BaSr4Ca7Sn4S16 (P21), temperature: 300 / ML-r2SCAN+rVV10 / mean lattice thermal conductivity with one isotope of each element at 300 K by the Boltzmann equation in r2SCAN: 1.4 W/(m K)
CaMnTi(PO4)3 (Cc) / ML-r²SCAN / mean lattice thermal conductivity with one isotope of each element at 300 K by the Boltzmann equation in r2SCAN: 1.4 W/(m K)